All results below come from a machine-learned surrogate that estimates what the named method would give; none is a calculation or measurement. Some random noise has been added.

ML-estimated HSE06 predicts the pair binding energy (energy of the isolated neutral defects minus that of the neutral pair) for the first-neighbour pair formed by one Ti atom in place of a host Cd atom and O on the Te sublattice in zinc-blende CdTe to be about 1.72 eV.
The ML-estimated HSE06 number for the pair binding energy (energy of the isolated neutral defects minus that of the neutral pair) of F at an interstitial site directly beside Ni on the Ge sublattice in GeO2 (P42/mnm) is 1.10 eV.
Here the binding energy for BeO with a single Se atom replacing O sitting right next to P on the O sublattice (remark: all defects neutral) is given by ML-estimated HSE06 as 2.0 eV.
In this work, the defect-defect binding energy for a complex of the Nb_Ge substitutional defect and one Nb atom in place of a host Ge atom at nearest-neighbour separation in GeO2 (P3121) (remark: all defects neutral) at the ML-estimated HSE06 level is 0.7 eV.
Next is Sn on the Zn sublattice in the first coordination shell of one F atom in place of a host Se atom in zinc-blende ZnSe, where ML-estimated HSE06 puts the pair dissociation energy (energy needed to split the neutral pair into isolated neutral defects) at about 2.0 eV.
The pair stabilization energy (energy saved by combining two neutral defects into a neutral complex) obtained with ML-estimated HSE06 for the first-neighbour pair formed by interstitial Mo and the H interstitial in CaF2 (Fm-3m) is 1.6 eV.
The neutral binding energy (referenced to the two isolated neutral defects, positive if pairing is favoured) obtained with ML-estimated HSE06 for an extra Sc atom between lattice sites in the first coordination shell of the Te_O substitutional defect in GeO2 (P42/mnm) is about -0.9 eV.
As for a defect pair in AlN with substitutional C on the N site next to an extra Fe atom between lattice sites, the pair binding energy (energy of the isolated neutral defects minus that of the neutral pair) with ML-estimated HSE06 comes out at about 4.6 eV.
